Properties predicted by machine learning for materials that may not exist (not simulated directly):

| compound | symmetry | case | functional | remark | result |
|---|---|---|---|---|---|
| non-crystalline 75ZrO2-11.9Lu2O3-6.9Y2O3-6.3La2O3 (mol%) | - | - | ML-r²SCAN+rVV10 | a learned potential made the glass | energy of formation from the elements -3.74 eV atom⁻¹ |
| Rh2In5 | C2/m | - | ML-r2SCAN | - | unscreened plasma frequency 4.00 eV |
| orthorhombic Ag2O3(010) contacted by β′-TaRu(101) | - | - | ML-r²SCAN+rVV10 with HSE06 band edges | this method failed a lab check | ΦBn 0.32 eV |
| SnAs2O6 | P21/c | (100) surface, from the bulk band edges | ML-HSE06 | - | E_vac − E_VBM 8.58 eV |
| In5As3Se3 | Cm | - | ML-HSE06 | - | high-frequency dielectric constant 8.5 |
| non-crystalline 52MgO-32.4SiO2-15.6Y2O3 (mol%) | - | - | ML-r2SCAN | a learned potential made the glass | static dielectric constant 11.0 |
| Sr3SnS4 | Pa-3 | - | ML-r2SCAN | - | predicted band-gap energy 2.02 eV |
| R-3m CaCN2(01-12) on P-421m AgLaTe2(100), fit 2 | - | - | ML-r²SCAN+rVV10 | this method failed a lab check | work of separation per unit area 0.31 J/m^2 |